Estimates, from a fitted model

Columns: ML-estimated Debye temperature θ_D [K]; ML-estimated enthalpy of formation [eV/atom]; ML-estimated atomic volume [Å³]; ML-estimated melting point T_m [K]
YbPdCu4 (#216): 290 -0.31 14.6 1300
Mo5Ge2Ir: 400 -0.21 15.0 2100
PrFe4Co8: 370 -0.08 12.9 1600
LuNi3B2: 470 -0.53 11.0 1800
YS12: 200 -0.40 26 510
PbCu4S3: 210 -0.29 17.8 1100
AuIr2: 290 0.22 15.0 1900
CeNiS: 290 -1.41 18.8 1700
Fe2NdPt3: 260 -0.58 16.8 1800
Zr7B8Rh3: 540 -0.94 12.8 2300
Co0.05B0.95: 1200 -0.11 7.2 1900
Hf0.9Ta0.1: 190 -0.05 22 2200
Zr2Rh3S2: 310 -1.11 16.1 1700
Sc0.06Lu0.94AgGe: 300 -0.63 19.5 1700
Pb0.59Ge0.41Se0.4Te0.6: 160 -0.33 29 900
Ce3Bi4Sn3 (#220): 180 -0.75 30 1400